Surrogate-model predictions:

Task: estimate the ML-r2SCAN+U result for Cu₂NiGeO₅ (C2/m) (at 300 kelvin).
Answer: percent of heat-carrying phonon scattering due to four-phonon processes 9.1

Q: What does ML-DFT (r2SCAN) give for MgPdPt2O6 (Cmmm) (at 300 K)?
A: The percent of heat-carrying phonon scattering due to four-phonon processes is 9.1.

Task: estimate the ML-DFT (r2SCAN) result for SrSiB₂S₆ (P1) (at 300 kelvin).
Answer: percent of heat-carrying phonon scattering due to four-phonon processes 6.8

Q: What does ML-r2SCAN+rVV10 give for BaAg2SnSe3S (P1) (at 300 K)?
A: The percent of heat-carrying phonon scattering due to four-phonon processes is 20.0.

Task: estimate the ML-DFT (r2SCAN) result for KCu₄MgV₃O₁₃ (P2₁/m) (at 300 kelvin).
Answer: percent of heat-carrying phonon scattering due to four-phonon processes 15.4

Q: What does ML-DFT (r2SCAN) give for Al₂Ga₄Si₃Se₃ (P2₁) (at 300 kelvin)?
A: The percent of heat-carrying phonon scattering due to four-phonon processes is 8.4.

Task: estimate the ML-DFT (r2SCAN) result for dipraseodymium trioxide (Pr₂O₃) (Ia3̄) (at 300 kelvin).
Answer: percent of heat-carrying phonon scattering due to four-phonon processes 2.58

Task: estimate the ML-r2SCAN+rVV10 result for Al₄Ga₈Sb₉As₃ (C2) (at 300 kelvin).
Answer: percent of heat-carrying phonon scattering due to four-phonon processes 10.9

Q: What does ML-DFT (r2SCAN) give for BeZn2(BO3)2 (I-4) (at 300 K)?
A: The percent of heat-carrying phonon scattering due to four-phonon processes is 4.84.

Task: estimate the ML-DFT (r2SCAN) result for Sr₂ZnMnO₂S₂ (P3m1) (at 300 kelvin).
Answer: percent of heat-carrying phonon scattering due to four-phonon processes 9.6

Task: estimate the ML-r2SCAN+rVV10 result for Cs₂AgScCl₆ (R3̄m) (at 300 kelvin).
Answer: percent of heat-carrying phonon scattering due to four-phonon processes 21.2

Task: estimate the ML-DFT (r2SCAN) result for Sn2(BO3)Br (P321) (at 300 K).
Answer: percent of heat-carrying phonon scattering due to four-phonon processes 22.1